At the ML-r2SCAN+rVV10 level, Ni₂HfCuRbS [#63] shows an E_coh with spin-orbit coupling of 4.53 eV/atom.
According to ML-DFT-r2SCAN, Pt₂ZrCaSb₂ [#122] has an E_coh with spin-orbit coupling of 4.96 eV/atom.
At the ML-DFT-r2SCAN level, Rh₂Y₆C [#14] shows an E_coh with spin-orbit coupling of 5.30 eV/atom.
According to ML-DFT-r2SCAN, Al₂Au₂Hf [#139] has an E_coh with spin-orbit coupling of 4.54 eV/atom.
According to ML-DFT-r2SCAN, IrLa₂B₁₀ [#55] has an E_coh with spin-orbit coupling of 6.54 eV/atom.
According to ML-DFT-r2SCAN, Pt₂SeS [#115] has an E_coh with spin-orbit coupling of 4.36 eV/atom.
According to ML-DFT-r2SCAN, In₂Au₉La₃ [#71] has an E_coh with spin-orbit coupling of 4.12 eV/atom.
At the ML-r2SCAN+rVV10 level, TlNpCs₃AtI₈ [#91] shows an E_coh with spin-orbit coupling of 2.63 eV/atom.
According to ML-DFT-r2SCAN, SnGa₂Ca₂ [#65] has an E_coh with spin-orbit coupling of 3.10 eV/atom.
According to ML-DFT-r2SCAN, Lu₁₂Si₃As [#47] has an E_coh with spin-orbit coupling of 4.68 eV/atom.
According to ML-DFT-r2SCAN, BaSr3Zn4Pd2 [C2/m] has an E_coh with spin-orbit coupling of 2.53 eV/atom.
According to ML-DFT-r2SCAN, Ir₈Re [#71] has an E_coh with spin-orbit coupling of 6.58 eV/atom.
According to ML-DFT-r2SCAN, ZnGaAu₂Sr [#129] has an E_coh with spin-orbit coupling of 3.25 eV/atom.
At the ML-r2SCAN+rVV10 level, C₁₂H₈CuN₂Se₃Zn [#2] shows an E_coh with spin-orbit coupling of 4.95 eV/atom.
At the ML-r2SCAN+rVV10 level, Ag₃Ti₂LiTe₆ [#12] shows an E_coh with spin-orbit coupling of 3.40 eV/atom.
At the ML-r2SCAN+rVV10 level, Ag2SbCl3F2 [P-1] shows an E_coh with spin-orbit coupling of 3.08 eV/atom.